# Estimates from a network trained on simulations

Task: estimate the ML-r2SCAN result for Au4In4Pd in I4/mmm.
Answer: ε2 at 0.5 eV excluding the intraband (Drude) term 94

Q: What does ML-r2SCAN give for Pt5As7 in I4mm?
A: The ε2 at 0.5 eV excluding the intraband (Drude) term is 27.

Q: What does ML-r2SCAN give for CaTl8In6Pd10Pt2 in P-3m1?
A: The ε2 at 0.5 eV excluding the intraband (Drude) term is 96.

Q: What does ML-r2SCAN give for Ga3PdZnTa3Ge in P-6?
A: The ε2 at 0.5 eV excluding the intraband (Drude) term is 55.

Task: estimate the ML-r2SCAN result for Ba9Ge6Ir6Au4 in I4/mmm.
Answer: ε2 at 0.5 eV excluding the intraband (Drude) term 23

Task: estimate the ML-r2SCAN result for Sr4Ge2C in Pa-3.
Answer: ε2 at 0.5 eV excluding the intraband (Drude) term 14

Q: What does ML-r2SCAN give for Sr5Pd2Zn in I4/mcm?
A: The ε2 at 0.5 eV excluding the intraband (Drude) term is 61.

Q: What does ML-r2SCAN give for Ru5PdZnSb2 in P4/mmm?
A: The ε2 at 0.5 eV excluding the intraband (Drude) term is 66.